However they are worded, all statements below give machine-learned estimates of the named method's results, not calculations or measurements. Some random noise has been added.

Within the ML-estimated HSE06 hybrid DFT approximation, the binding energy Eb for neutral pair from neutral constituents (energy released on pairing) for an Al–Zr defect pair (Alᵢ–Zr(Ge)) in zincblende SiGe (an ordered alloy) takes the value 3.0 eV.
Property: segregation energy (energy change on moving the dopant from inside the semiconductor to its most stable interface site); system: interstitial chlorine at the interface of La on Ge(111) (remark: an idealized interface); ML-estimated r2SCAN meta-GGA value: about -5.28 eV.
We consider Ta-terminated Ta₂B(001) (CuAl2 type) coated with Re(0001), with carbon impurities at 7.0e14 cm⁻² at the boundary (remark: this method has passed no lab check, and failed one on pairs that react), for which the ML-estimated r²SCAN+rVV10 relaxed separation energy per unit area is about 5.2 J/m^2.
Based on ML-estimated r2SCAN meta-GGA, the work of separation (relaxed, with the impurity staying on whichever surface gives the lower energy) for K(110)/YB₆(111) (calcium hexaboride type) with oxygen at a dose of 4.2e14 cm^-2 between film and substrate (remark: not checked against measurements) is estimated at 1.1 J/m^2.
The ML-estimated HSE06 hybrid DFT value of the E_b for neutral defects (positive means attraction) for Be on Ge's site next to Cu on Ge's site in diamond-cubic Ge (Fd-3m) is 0.2 eV.
For the Eb (> 0 is attractive) for neutral defects of Cr at the Si position adjacent to Sb at the Ge position in zinc-blende SiGe (F-43m, No. 216, chemically ordered alloy), ML-estimated HSE06 hybrid DFT yields 1.7 eV.
If ML-estimated HSE06 hybrid DFT is used for a pair made of a S-for-O substitution and the vanadium interstitial in wurtzite ZnO (No. 186), the resulting pairing energy for neutral pair from neutral constituents (energy released on pairing) is -0.25 eV.
The entry for selenium at a site normally held by Si located at the Si(001)/YGa₂ boundary (remark: an idealized interface) records the ML-estimated r2SCAN meta-GGA minimum segregation energy (interface minus semiconductor interior, at the most favourable site) as -3.0 eV.
For interstitial palladium at the interface of YCu₂ (relaxed from COD 2310298) on Si(111) (remark: an idealized interface), we find the ML-estimated r2SCAN meta-GGA interfacial segregation energy to be -1.9 eV.
Result for ReO₃(110) (rhenium trioxide type) covered first with boron at a dose of 5.1e14 cm^-2 and then with Au(111) (remark: this method has passed no lab check, and failed one on pairs that react), ML-estimated r²SCAN+rVV10 level, relaxed separation energy per unit area: 0.83 J/m^2.
